Rough figures, taken from calculations and perturbed at random

| Compound | System | Functional | Remark | Result |
|---|---|---|---|---|
| silicon | Sb on Si's site next to interstitial C | approximate HSE06 | - | binding energy (positive if they attract) (Sb_Si(+1) + C_i(-1) → Sb_Si–C_i(0)) 0.8 eV |
| 4H-SiC | extra, interstitial N atom beside a S atom occupying a C site | approximate HSE06 | N_i can rearrange into a lower defect | binding energy (positive if they attract) (Fermi level at mid-gap) 0.78 eV |